Task: estimate the ML-r²SCAN result for Ge2MgMn2Ta (P4mm).
Answer: Debye temperature θD 348 K

Q: What does ML-r2SCAN+rVV10 give for In2S2Te (I41md) (at 300 K)?
A: The lattice component of thermal diffusivity is 1.39 mm²/s.